According to ML-r2SCAN, Sr2MgAl7 (P4mm) has an energy width ΔE of the hyperbolic window of 0.157 eV.